# Learned estimates of DFT results for real and hypothetical materials (not calculations)

crystal; theory; result
AgScSe2(10-14) [P-3m1] covered by MgB9N(0001) [R-3m]; ML-r²SCAN+rVV10 with HSE06 band edges; valence-band edge of MgB9N above that of AgScSe2 -0.28 eV
P-3m1 Cs2PtC2(10-10) on Fm-3m BaO(100), fit 2; ML-r²SCAN+rVV10 with HSE06 band edges; valence-band edge of Cs2PtC2 above that of BaO 1.80 eV